Learned estimates of DFT results for materials that may not exist (not calculations):

[ML-HSE06 + spin-orbit coupling] GaSb/In0.25Al0.25Ga0.5As0.5Sb0.5 heterostructure, coherently strained to (001)-oriented GaSb: estimated second layer's gap = 0.637 eV
[ML-GGA-PBEsol] rocksalt ThGe: Young's modulus = 119 GPa
[ML-r2SCAN meta-GGA] ZnTa2O6 (Pbcn), at 300 K: tunnelling percent of conductivity = 20.2
[ML-r2SCAN meta-GGA] Ag4Ru3 (I4/mmm): rms Fermi velocity = 5.49 ×10⁵ m/s